| crystal | space group | theory | Poisson's ratio σ |
|---|---|---|---|
| YCoRuGe2 | I-4m2 | ML-r2SCAN | 0.27 |
| Na2ZnB6O11 | C2/c | ML-r2SCAN | 0.31 |
| Ca7Co14Cu13Si14P2 | I4mm | ML-r2SCAN | 0.24 |
| Rb2BiSbCl2F6 | P-1 | ML-r2SCAN | 0.31 |
| SrGaF5 | C2/c | ML-r2SCAN | 0.34 |
| Ba2PdZrO6 | Fm-3m | ML-r2SCAN | 0.25 |
| HfNbCuSi2 | C2/m | ML-r2SCAN | 0.25 |
| C6H10CdCl4O2 | P21/c | ML-r2SCAN+rVV10 | 0.31 |